Machine-learning estimates, not calculations

* monoclinic HfO2 (P21/c), Ta on Hf's site next to interstitial Cu: surrogate DFT-HSE06 binding energy Eb for Ta(Hf)[+1] + Cu(i)[+1] ⇌ (Ta(Hf)-Cu(i))[+2] (> 0 is attractive) -0.05 eV